Estimated by a model fitted to DFT

[ML-estimated HSE06] diamond, O substituting C and migrating via a C vacancy in the -2 charge state: rate-limiting migration barrier = 5.8 eV
[estimated HSE06] BAs, Pt in interstitial configuration carrying total charge 0, zinc-blende: migration enthalpy = 1.3 eV